Ag6Ga2Al in P-1, no. 2 | ML-DFT-r2SCAN | imaginary dielectric function ε2 (interband only) at 1.5 eV: 25.0
BaB2 in P4/m | ML-DFT-r2SCAN | imaginary dielectric function ε2 (interband only) at 1.5 eV: 7.7
NbCu3 in I-43d, no. 220 | ML-DFT-r2SCAN | imaginary dielectric function ε2 (interband only) at 1.5 eV: 36.5
Tb3Al in R-3m, no. 166 | ML-DFT-r2SCAN | imaginary dielectric function ε2 (interband only) at 1.5 eV: 27.5
LuMg2Cu9 in P6_3/mmc, no. 194 | ML-DFT-r2SCAN | imaginary dielectric function ε2 (interband only) at 1.5 eV: 13.3
La2Ag3ZnGa4 in P-4m2, no. 115 | ML-DFT-r2SCAN | imaginary dielectric function ε2 (interband only) at 1.5 eV: 18.7
BaCa2Pd in Pnma | ML-DFT-r2SCAN | imaginary dielectric function ε2 (interband only) at 1.5 eV: 15.4
Mn2TcSi in I-4m2, no. 119 | ML-DFT-r2SCAN | imaginary dielectric function ε2 (interband only) at 1.5 eV: 29.4
In4Bi3Sb in Fm-3m | ML-r2SCAN+rVV10 | imaginary dielectric function ε2 (interband only) at 1.5 eV: 39.7
Gd4Li5Cl in C2/m, no. 12 | ML-r2SCAN+rVV10 | imaginary dielectric function ε2 (interband only) at 1.5 eV: 18.1
Ni4Ag5SnPt3 in Cmmm, no. 65 | ML-DFT-r2SCAN | imaginary dielectric function ε2 (interband only) at 1.5 eV: 24.5
MgIn2Fe4Si6Ni2 in Cmcm, no. 63 | ML-DFT-r2SCAN | imaginary dielectric function ε2 (interband only) at 1.5 eV: 23.2